Approximate values from a learned model for materials that may not exist

Calculations on the (131) face of Bi$_{3}$Sc$_{5}$La$_{10}$Te$_{12}$ in P2/m with ML-RPBE yield an adsorption energy of CH3 by RPBE of 0.53 eV.

Calculations on the (100) face of NiFe$_{2}$Ti$_{3}$ in P4/mmm with an ML model of the study of adsorption in HSE06+D4 (starting from r2SCAN's structures) yield an adsorption energy of CO by HSE06+D4 of -3.25 eV.

Calculations on the (100) surface of Zr2MnTcAu3 in Cmmm with ML-BEEF-vdW, on RPBE's structures yield an adsorption energy of O by BEEF-vdW of -1.12 eV.

Calculations on the (110) face of IrSc$_{2}$O$_{6}$ in P4$_{2}$/mnm with ML-RPBE yield an adsorption energy of H by RPBE of -1.99 eV.

Calculations on the (130) surface of Ba2La2O5 in Cmcm with an ML model of the study of adsorption in HSE06+D4 (starting from r2SCAN's structures) yield an adsorption energy of F by HSE06+D4 of 0.01 eV.

With ML-BEEF-vdW, on RPBE's structures, we obtain for the (001) face of Ta$_{2}$YK$_{5}$INO$_{11}$ in P$\bar{4}$2$_{1}$m an adsorption energy of H by BEEF-vdW of -0.06 eV.

Calculations on the (0001) face of Hf$_{5}$C$_{4}$Cl$_{2}$ in P$\bar{3}$m1 with an ML model of the study of adsorption in HSE06 (starting from r2SCAN's structures) yield an adsorption energy of CO by HSE06 of -0.05 eV.

With an ML model of the study of adsorption in HSE06 (starting from r2SCAN+rVV10's structures), we obtain for the (110) surface of Mg6NiAg5 in Immm an adsorption energy of S by HSE06 of -1.83 eV.

With ML-DFT-r2SCAN, we obtain for the (0001) face of Rh$_{2}$HfTiAs$_{3}$ in R3m an adsorption energy of F by r2SCAN of -0.28 eV.

With ML-DFT-r2SCAN, we obtain for the (101) face of AuTi in P4/mmm an adsorption energy of H by r2SCAN of -0.71 eV.

Calculations on the (001) face of CaIn$_{2}$O$_{4}$ (calcium indate) in Pnma with an ML model of the study of adsorption in HSE06 (starting from r2SCAN's structures) yield an adsorption energy of CO by HSE06 of -0.33 eV.

With an ML model of the study of adsorption in HSE06+D4 (starting from r2SCAN's structures), we obtain for the (116) surface of BeGeSb2 in I-42d an adsorption energy of S by HSE06+D4 of -0.90 eV.